Calculated results with some random noise added

Task: estimate the approximate HSE result for the Mg-N pair (MgSi–NC) in 4H-SiC.
Answer: pair binding energy (Fermi level at the conduction band minimum, positive if bound) 2.54 eV